A fitted model's guesses (not first-principles results):

* Ba2As4P2O17 (P21), T/K = 300: ML-r²SCAN lattice thermal conductivity without isotope scattering 0.9 W m-1 K-1
* KAs (P212121): ML-r²SCAN+rVV10 direction-averaged phonon thermal conductivity of the isotopically pure crystal at 300 K from the Boltzmann transport equation with r2SCAN 0.7 W m-1 K-1